Learned estimates of DFT results (not simulated directly)

Within ML-RPBE, a Ge1 S3 Tl2(010) slab in #36 is found to have an adsorption energy of CH3 by RPBE of 1.71 eV.
a Mg1 Ni1 W2(102) slab in #131 was studied in ML-DFT (r2SCAN), where its work function equals 4.10 eV.